Estimates, from a fitted model

Each compound, then its ML-estimated shear modulus [gigapascals]
Ir4TcHo4O16 is 67
hexagonal MoZrSb (P6_3/mmc) is 82
Cr2CS is 99
Ca0.12Mn2.43Al1.98Fe0.423Co0.047Si3O12 is 96
Al2SrGd2Te7 is 18.4
Er0.93Bi0.07Co1.9As2 is 60
SiCuC2 is 89
Fe3Al2Ti3O12 is 76
BaCa2P3Ga is 31.2
Tl0.05In0.95Cl3 is 8.0
cubic TmPtNi4 (F-43m) is 75
V3Cr4 is 79
HfS (Fm-3m) is 69
CsLaGeO3 (C2/m) is 23.1
AlIF6 is 20.3
cubic Pd0.67Ir0.33 (Fm-3m) is 92
Zr2Bi2Te7 is 18.8
SrAs is 24.5
trigonal Ca0.95Sr0.05H2O2 (P-3m1) is 20.8
Cs5GeAs2.95P0.05 is 6.8
GaPd4K3 is 15.1
orthorhombic Au2AlMn2 (Cmmm) is 40.8
Pr2SrSc2O7 is 81
hexagonal Ti3Si0.92Ge0.08C2 (P6_3/mmc) is 141
cubic Sr0.96Ca0.04TiO3 (Pm-3m) is 111
Ga2Tb2SrO7 is 77
monoclinic PbNa2F6 (P2_1/c) is 15.2
Co4Er2Ba2O11 is 71
rhombohedral CuSiF6 (R-3) is 27.2
Fe0.99Si0.01 is 82
Ti2BSe is 95
GaNW is 120